Surrogate-model predictions

HgPo(100)/NiF2(100) interface | estimated r2SCAN+rVV10 (remark: this method failed a lab check: work of separation) | W_sep 0.5 J/m^2
LuRh2(110)/V8N(110) interface | estimated r2SCAN+rVV10 | W_sep 5.14 J/m^2